orthorhombic MoErB4(0 1 0) surface (space group No. 55), from the bulk band edges; ML-HSE (remark: 4f levels left out); ionization potential: 4.73 eV
Cs5InSn8 (space group R-3m), (0001) surface, from the bulk band edges; ML-r²SCAN; ionization potential: 2.57 eV
(010) Sr$_{2}$MnGeO$_{6}$ surface (space group P2$_{1}$/c), from the bulk band edges; ML-HSE; ionization potential: 7.44 eV
LiCa3FeO6 (space group R-3c), (01-12) surface, from the bulk band edges; ML-HSE; ionization potential: 4.52 eV
(10$\bar{1}$) Sr$_{5}$CaS$_{6}$ surface (space group C2/m), from the bulk band edges; ML-r2SCAN+rVV10; ionization potential: 4.85 eV
(100) Cu$_{4}$B$_{6}$O$_{12}$S surface (space group I$\bar{4}$3m), from the bulk band edges; ML-r²SCAN; ionization potential: 7.21 eV
(011) bromine trifluoride surface (space group Cmc2$_{1}$), from the bulk band edges; ML-HSE; ionization potential: 9.45 eV
(101) Cs$_{6}$Au$_{2}$I$_{3}$Br surface (space group C2/m), from the bulk band edges; ML-r2SCAN+rVV10; ionization potential: 4.76 eV
(112) lithium orthoniobate surface (space group C2/c), from the bulk band edges; ML-r²SCAN; ionization potential: 6.99 eV
(011) Ag$_{3}$CuF$_{6}$ surface (space group P2$_{1}$/c), from the bulk band edges; ML-HSE; ionization potential: 7.64 eV
Ga4SiO8 (space group C2/m), (001) surface, from the bulk band edges; ML-r²SCAN; ionization potential: 8.52 eV
(112) hafnium titanate surface (space group I4$_{1}$/a), from the bulk band edges; ML-r²SCAN; ionization potential: 7.61 eV
Cs2SnF4 (space group I4/mmm), (101) surface, from the bulk band edges; ML-r²SCAN; ionization potential: 3.70 eV
(011) lanthanum gadolinium oxide surface (space group Cmce), from the bulk band edges; ML-r²SCAN; ionization potential: 5.18 eV
(001) SrCuAs$_{2}$O$_{7}$ surface (space group P2$_{1}$/c), from the bulk band edges; ML-r²SCAN; ionization potential: 6.81 eV
(100) CaGeSiO$_{5}$ surface (space group C2/c), from the bulk band edges; ML-HSE; ionization potential: 8.10 eV
(21$\bar{3}$4) Gd$_{3}$ScO$_{6}$ surface (space group R$\bar{3}$), from the bulk band edges; ML-HSE; ionization potential: 5.88 eV
(001) MnNbO$_{4}$ surface (space group C2/m), from the bulk band edges; ML-r2SCAN+U; ionization potential: 6.40 eV
Pb7MgZr8O24 (space group P1), (1-11) surface, from the bulk band edges; ML-r2SCAN+U; ionization potential: 5.69 eV
(100) Ba$_{3}$Y$_{2}$O$_{5}$F$_{2}$ surface (space group I4/mmm), from the bulk band edges; ML-r²SCAN; ionization potential: 3.89 eV
(103) SrAc$_{2}$H$_{4}$S$_{2}$ surface (space group I4/mmm), from the bulk band edges; ML-r²SCAN; ionization potential: 4.47 eV
(010) SrCaZnP$_{2}$ surface (space group Cmc2$_{1}$), from the bulk band edges; ML-HSE; ionization potential: 2.71 eV
Ge2TeSe (space group P21/m), (10-1) surface, from the bulk band edges; ML-r²SCAN; ionization potential: 4.50 eV
(001) HfSnS$_{3}$ surface (space group Pnma), from the bulk band edges; ML-HSE; ionization potential: 5.81 eV